| compound | symmetry | functional | hole density of states mass [m_e] |
|---|---|---|---|
| Te2MoWS5O5 | P-1 | ML-r2SCAN+rVV10 | 3.29 |
| copper(II) hexafluoroarsenate | P-1 | ML-r2SCAN+rVV10 | 17.4 |
| ZnCrO(AsO4) | C2/c | ML-r2SCAN+U | 8.7 |
| SrBi(ReO3)2Cl | Cmc2_1 | ML-r²SCAN | 6.0 |
| Th2Pa2NiGeO12 | P21/c | ML-r²SCAN | 4.4 |
| P5H7I3N2 | P-1 | ML-r2SCAN+rVV10 | 2.91 |
| Cd2As4O9 | P2/c | ML-r2SCAN+U | 4.9 |
| Ag2As2O7 | C2/c | ML-r²SCAN | 6.1 |
| BaNaGdMgTlCl11 | P-31c | ML-r2SCAN+rVV10 | 9.6 |
| RbSnP | P63mc | ML-r2SCAN+rVV10 | 1.36 |
| NH4Sn(SO4)F | P2_1/c | ML-r2SCAN+rVV10 | 5.4 |
| Cs2UOCl5 | I4mm | ML-r2SCAN+U | 28.5 |
| Ni2VO3(AsO4) | Cm | ML-r2SCAN+U | 5.2 |
| Hf3ZrCo4O12 | C2/m | ML-r2SCAN+U | 8.2 |
| Ba2(AsO4)F | P-31c | ML-r²SCAN | 10.4 |
| Pb2InBr8 | P2_1/c | ML-r2SCAN+U+rVV10 | 4.6 |
| Cs2EuZnSb2 | P-4m2 | ML-r2SCAN+rVV10 | 20.5 |
| Mg3Mn3O4F8 | Pm | ML-r2SCAN+U | 8.3 |
| Cs2BaZnF6 | P2_1/c | ML-r²SCAN | 14.4 |
| Tl2PbNpO8 | P2/m | ML-r2SCAN+rVV10 | 10.9 |
| Li2BaNb2O7 | I4/mmm | ML-r²SCAN | 5.4 |
| AlBrO3 | R3m | ML-r²SCAN | 3.9 |
| CeZnAsN | C2/m | ML-r²SCAN | 1.26 |
| BeInGa4Te8 | P2_1/c | ML-r2SCAN+rVV10 | 2.72 |
| YAl2CrO6 | R3 | ML-r²SCAN | 9.3 |
| Ag6WO6 | R-3 | ML-r²SCAN | 5.8 |
| Be3Sr5Ti8O24 | P4/mmm | ML-r²SCAN | 4.8 |
| Ca3MnO4 | Pmmm | ML-r2SCAN+U | 7.8 |
| BaZnPdF6 | P312 | ML-r²SCAN | 20.2 |
| K3Mn5P12Pb3O40 | Pma2 | ML-r2SCAN+U | 8.8 |
| K4WO5 | P-1 | ML-r²SCAN | 18.9 |
| Y2Ag2TeS3 | Cm | ML-r2SCAN+rVV10 | 0.62 |